compound	space group	case	theory	remark	ionization potential [eV]
CsDy$_{3}$Te$_{5}$	#62	(1 0 1) surface	ML-r2SCAN+rVV10	4f levels left out	4.15